{"formula": "GaSb (100) covered by PdCoO2", "xc": "ML-r²SCAN with HSE06 band edges", "remark": "this method failed a lab check", "electron barrier [eV]": 0.4}
{"formula": "AlN (000-1) covered by VGe2", "xc": "ML-r²SCAN with HSE06 band edges", "remark": "this method failed a lab check", "electron barrier [eV]": 2.5}
{"formula": "AlGaN2 (000-1) covered by ZrCu5", "xc": "ML-r²SCAN with HSE06 band edges", "remark": "this method failed a lab check", "electron barrier [eV]": 2.0}
{"formula": "c-BN (110) covered by Ni2Ga3", "xc": "ML-r²SCAN with HSE06 band edges", "remark": "this method failed a lab check", "electron barrier [eV]": 2.6}
{"formula": "Ag3In on O-terminated diamond(110)", "xc": "ML-r²SCAN with HSE06 band edges", "remark": "this method failed a lab check", "electron barrier [eV]": 3.4}
{"formula": "AlGaAs2 (001) covered by Ti3Pt", "xc": "ML-r²SCAN with HSE06 band edges", "remark": "this method failed a lab check", "electron barrier [eV]": 0.8}
{"formula": "ZrRu2 on AlN(10-10)", "xc": "ML-r²SCAN with HSE06 band edges", "remark": "this method failed a lab check", "electron barrier [eV]": 2.7}
{"formula": "GaAs (110) covered by Zr3In", "xc": "ML-r²SCAN with HSE06 band edges", "remark": "this method failed a lab check", "electron barrier [eV]": 0.5}
{"formula": "YTe on InP(001)", "xc": "ML-r²SCAN with HSE06 band edges", "remark": "this method failed a lab check", "electron barrier [eV]": 0.1}
{"formula": "AlN (10-10) covered by TaRh3", "xc": "ML-r²SCAN with HSE06 band edges", "remark": "this method failed a lab check", "electron barrier [eV]": 2.9}
{"formula": "ZnO (10-10) covered by MoN", "xc": "ML-r²SCAN with HSE06 band edges", "remark": "this method failed a lab check", "electron barrier [eV]": 0.2}
{"formula": "YNi3 on AlGaN2(000-1)", "xc": "ML-r²SCAN with HSE06 band edges", "remark": "this method failed a lab check", "electron barrier [eV]": 2.1}
{"formula": "CdS (10-10) covered by V3Pt", "xc": "ML-r²SCAN with HSE06 band edges", "remark": "this method failed a lab check", "electron barrier [eV]": 0.2}
{"formula": "Sc5Si3 on Si(111), with segregated Ir", "xc": "ML-r²SCAN with HSE06 band edges", "remark": "this method failed a lab check", "electron barrier [eV]": 0.2}
{"formula": "6H-SiC (0001) covered by La3In", "xc": "ML-r²SCAN with HSE06 band edges", "remark": "this method failed a lab check", "electron barrier [eV]": 0.9}
{"formula": "Si (110) covered by ScRh", "xc": "ML-r²SCAN with HSE06 band edges", "remark": "this method failed a lab check", "electron barrier [eV]": 0.4}